Surrogate-model predictions

c-Si, defect pair of a Ge substitutional and a K interstitial
functional: surrogate HSE06
binding energy (positive if they attract) (between neutral defects): 0.05 eV

CuAu-type In<sub>0.5</sub>Ga<sub>0.5</sub>As, defect pair of a W substitutional on Ga and a Co interstitial, alloy in an ordered configuration
functional: surrogate HSE06
binding energy (positive if they attract) (W_Ga(+1) + Co_i(+1) + e⁻ → W_Ga–Co_i(+1)): -0.09 eV

alpha-quartz SiO<sub>2</sub> [#154], defect pair of a Na substitutional on Si and antisite O on the Si sublattice
functional: ML-HSE06
binding energy (positive if they attract) (Na_Si(-1) + O_Si(+1) → Na_Si–O_Si(0)): 3.35 eV

m-HfO<sub>2</sub>, defect pair of an In substitutional on Hf and a La substitutional on Hf
functional: estimated HSE06
binding energy (positive if they attract) (In_Hf(0) + La_Hf(0) → In_Hf–La_Hf(0)): 1.25 eV

InGaZnO<sub>4</sub> [#10], defect pair of antisite Ga on the Zn sublattice and a Na substitutional on In, alloy in an ordered configuration
functional: ML-estimated HSE06
binding energy (positive if they attract) (Ga_Zn(+1) + Na_In(-2) → Ga_Zn–Na_In(-1)): 0.7 eV

wurtzite GaN, defect pair of a Fe substitutional on Ga and a P substitutional on Ga
functional: estimated HSE06
binding energy (positive if they attract) (Fermi level at the conduction band's bottom): 0.81 eV

monoclinic Ga<sub>2</sub>O<sub>3</sub>, defect pair of a Re substitutional on Ga and a Zn substitutional on Ga
functional: estimated HSE06
binding energy (positive if they attract) (Fermi level at the host's own trapped hole's level): 0.38 eV

zinc-blende InP, defect pair of a Cd substitutional on In and a La substitutional on In
functional: ML-HSE06
binding energy (positive if they attract) (Cd_In(-1) + La_In(0) + h⁺ → Cd_In–La_In(0)): 0.14 eV

α-SnO, defect pair of a S substitutional on O and a H interstitial
functional: ML-HSE06
binding energy (positive if they attract) (between neutral defects): 0.15 eV

zinc-blende SiGe [F-43m], Ga on Si's site next to Sn on Si's site, an ordered alloy
functional: ML-HSE06
binding energy (positive if they attract) (between neutral defects): -0.02 eV

α-Al<sub>2</sub>O<sub>3</sub>, defect pair of a C substitutional on Al and a Cl interstitial
functional: estimated HSE06
binding energy (positive if they attract) (C_Al(-3) + Cl_i(-1) → C_Al–Cl_i(-4)): 1.32 eV

wurtzite AlN [#186], defect pair of antisite Al on the N sublattice and a N vacancy defect
functional: ML-predicted HSE06
binding energy (positive if they attract) (Al_N(0) + v_N(+1) → Al_N–v_N(+1)): 1.14 eV

zinc-blende CdTe [F-43m], In on Cd's site next to interstitial N
functional: ML-HSE06
binding energy (positive if they attract) (between neutral defects): 1.5 eV

h-BN [#194], defect pair of a Ga substitutional on B and a Co interstitial
functional: estimated HSE06
binding energy (positive if they attract) (Fermi level at the valence band's top): 0.41 eV

monoclinic ZrO2 [P21/c], As on O's site next to Ga on Zr's site
functional: ML-HSE06
binding energy (positive if they attract) (As_O(+1) + Ga_Zr(-1) → As_O–Ga_Zr(0)): 1.6 eV

rhombohedral LaAlO3 [R-3c], La on O's site next to Ni on Al's site
functional: ML-predicted HSE06
binding energy (positive if they attract) (La_O(+1) + Ni_Al(-1) → La_O–Ni_Al(0)): 1.3 eV

zinc-blende GaAs [F-43m], Ga on As's site next to Sr on Ga's site
functional: ML-HSE06
binding energy (positive if they attract) (Ga_As(+1) + Sr_Ga(0) → Ga_As–Sr_Ga(+1)): 1.06 eV

ZrSiO4 [I41/amd], La on Zr's site next to a vacancy of Si
functional: ML-predicted HSE06
binding energy (positive if they attract) (La_Zr(-1) + v_Si(-3) → La_Zr–v_Si(-4)): -0.26 eV

cubic Y2O3 [Ia-3], Li on Y's site next to Mo on Y's site
functional: ML-HSE06
binding energy (positive if they attract) (Li_Y(-2) + Mo_Y(+2) → Li_Y–Mo_Y(0)): 1.39 eV

bixbyite In2O3 [Ia-3], Li on In's site next to Y on In's site
functional: ML-HSE06
binding energy (positive if they attract) (between neutral defects): 0.29 eV

diamond (C), defect pair of a Ti substitutional and a Co interstitial
functional: ML-estimated HSE06
binding energy (positive if they attract) (Ti_C(-1) + Co_i(0) → Ti_C–Co_i(-1)): 2.06 eV

α-quartz GeO<sub>2</sub>, defect pair of a C substitutional on O and antisite O on the Ge sublattice
functional: ML-predicted HSE06
binding energy (positive if they attract) (between neutral defects): 3.89 eV

4H-SiC, defect pair of an Al substitutional on Si and a Sn substitutional on C
functional: surrogate HSE06
binding energy (positive if they attract) (Al_Si(0) + Sn_C(+2) → Al_Si–Sn_C(+2)): 1.4 eV

2H-WSe<sub>2</sub> [#194], defect pair of an As substitutional on W and a Ca substitutional on W
functional: ML-HSE06
binding energy (positive if they attract) (Fermi level at the conduction band's bottom): -0.64 eV

cubic CeO<sub>2</sub>, defect pair of antisite Ce on the O sublattice and an Y substitutional on Ce
functional: estimated HSE06
binding energy (positive if they attract) (between neutral defects): 3.48 eV

molybdenite (MoS<sub>2</sub>) [#194], defect pair of a Lu substitutional on Mo and a Mg substitutional on Mo
functional: estimated HSE06
binding energy (positive if they attract) (Fermi level at the conduction band's bottom): -1.06 eV

β-Si<sub>3</sub>N<sub>4</sub>, defect pair of an Al substitutional on Si and a Sr substitutional on Si
functional: ML-estimated HSE06
binding energy (positive if they attract) (Al_Si(-1) + Sr_Si(-1) → Al_Si–Sr_Si(-2)): -0.24 eV

HfZrO4 [Pc], Be on Zr's site next to Ta on Hf's site, an ordered alloy
functional: ML-estimated HSE06
binding energy (positive if they attract) (Be_Zr(-2) + Ta_Hf(+1) → Be_Zr–Ta_Hf(-1)): 0.63 eV

cubic GaSb, defect pair of a B substitutional on Ga and a Si substitutional on Ga
functional: ML-HSE06
binding energy (positive if they attract) (between neutral defects): -0.04 eV

tetragonal SrTiO<sub>3</sub>, defect pair of a W substitutional on Ti and a Be interstitial
functional: ML-estimated HSE06
binding energy (positive if they attract) (Fermi level at the host's own trapped hole's level): -0.08 eV

anatase (TiO<sub>2</sub>), defect pair of a Ti vacancy defect and a Cl interstitial
functional: estimated HSE06
binding energy (positive if they attract) (v_Ti(-4) + Cl_i(+1) → v_Ti–Cl_i(-3)): 1.57 eV

hexagonal La<sub>2</sub>O<sub>3</sub>, defect pair of an O vacancy defect and a Cl interstitial
functional: surrogate HSE06
binding energy (positive if they attract) (between neutral defects): 2.31 eV